Estimates, from a fitted model

compound | ML-estimated bandgap [eV]
AlC3NTeSO5, 3.98
La0.8Bi0.2F3, 6.07
InHg4P1.53Br4.47, 2.23
CaBiBrO2, 3.45
Ba2TlInSe5, 1.87
LaOsO4, 0.49
Sm2CaSc2N7, 1.48
Cu2SnPbS4, 1.36
SmYbO3, 4.20
Rb0.05K0.95InSn2S6 (R-3m, no. 166), 2.21
LiCo5Se8, 0.40
Fe3Te2Se, 0.52
Zn0.7S0.55Ga0.3P0.45, 2.51
GdV2BiWO11, 2.66
Ag2TeCl6, 2.71
Mg0.92Cd0.08Zn2As2, 1.04
V0.06W0.94Se2, 1.44
TeBr4, 2.41
GeBiNO2, 2.36
HoFe0.23Cr0.77O3, 2.27
CsIn0.75Au0.25Br3, 2.21
Hf0.9Zr0.1Cu2Te3, 0.50
Ba3InS4Br, 3.38
LiAs3SnS6, 1.92